None of the values below was calculated or measured; each is a machine-learned estimate of what the named method would yield. Some random noise has been added.

This section concerns the Au (111)/rutile-structured RuO2 (110) junction incorporating an amount of Mn equivalent to 3/4 ML (remark: not checked against measurements), whose work of separation in estimated r2SCAN meta-GGA is 1.73 J m⁻².
Within the estimated HSE06 hybrid DFT approximation, the interstitial detachment energy (cost of moving the added interstitial far from the cluster, all species neutral) for a vacancy with two S on neighbouring lattice sites in diamond-cubic Ge after capturing interstitial Hf takes the value about 3.28 eV.
Property: interstitial trapping energy; system: the dopant-decorated vacancy Ga2V in diamond cubic Si (Fd-3m) after capturing Sc at an interstitial site (remark: all defects neutral); estimated HSE06 hybrid DFT value: about 2.5 eV.
This section concerns an extra Pd atom between lattice sites where Ca5Si3 meets Ge (111) (remark: an idealized interface), whose bulk-to-interface transfer energy (dopant energy at the best interface site minus that in the semiconductor) in estimated r2SCAN meta-GGA is -2.2 eV.
The entry for substitutional Sb on the Si site at the buried interface of Ca-covered Si (001) (remark: an idealized interface) records the estimated r2SCAN meta-GGA interface segregation energy as -2.96 eV.
For the incremental interstitial binding energy of the dopant-decorated vacancy Sb3V in α-germanium after capturing Li at an interstitial site (remark: all defects neutral), estimated HSE06 hybrid DFT yields about 1.15 eV.
Within estimated r2SCAN meta-GGA, the segregation energy (best interface site versus semiconductor bulk, negative values favour pile-up) for the Mo_i defect at the boundary between SiGe (001) and a film of Gd (remark: an idealized interface) comes to -4.38 eV.
Going by estimated HSE06 hybrid DFT, the binding energy (positive if they attract) (between neutral defects) for Ni substituting for Ge neighboring N substituting for Ge in zinc-blende SiGe (F-43m, no. 216, an ordered alloy) should be about 1.4 eV.
With exchange and correlation described by estimated HSE06 hybrid DFT, the interstitial-to-cluster binding energy for the defect in Si-I made by adding the O_i defect to the vacancy-centred PV cluster (remark: all defects neutral) is 2.6 eV.
For a system consisting of an overlayer of Ag (111) on W5Si3-structured Mo5Si3 (101) with Cl at an areal density of 11.5 nm^-2 at the buried interface (remark: this method has passed no lab check, and failed one on pairs that react), the estimated r²SCAN+rVV10 relaxed interfacial work of separation is 1.11 J m⁻².
According to estimated HSE06 hybrid DFT, the pairwise binding energy for the nearest-neighbour configuration of Cu at a site normally held by Mo and a single Mo adatom in MoS2 monolayer (remark: all defects neutral) equals 5.7 eV.
The table lists the estimated HSE06 hybrid DFT binding energy (neutral pair from neutral constituents, positive = bound) for an Au-on-Zn substitution neighboring Na in an interstitial position in zinc blende ZnS (F-43m) as 4.14 eV.
The table lists the estimated r2SCAN meta-GGA energy of segregation (dopant at the optimal interface site minus dopant in the semiconductor) for N on a host lattice site located at the SiGe (001)/La boundary (remark: an idealized interface) as -3.31 eV.
Next is the Tl/SiGe (110) interface with C substituting for Si (remark: an idealized interface), where estimated r2SCAN meta-GGA puts the segregation energy (minimum dopant energy over interface sites minus its energy within the semiconductor) at 0.0 eV.
This section concerns the (Ni_i–Co_i) defect complex in cubic Sc2O3 (Ia-3), whose binding energy (positive if they attract) (between neutral defects) in estimated HSE06 hybrid DFT is about 0.86 eV.
Question: For the calcium-sulfur pair (Ca_Ga–S_As) in gallium arsenide (GaAs), what is the Eb (neutral pair from neutral constituents, energy released on pairing) in estimated HSE06 hybrid DFT? Answer: about 2.5 eV.
